Machine-learning estimates (not first-principles results):

F-43m InAs(110) on F-43m GaAs(110) by ML-r²SCAN+rVV10 (remark: this method failed a lab check) => work per unit area to separate the interface into two free surfaces 1.18 J m⁻²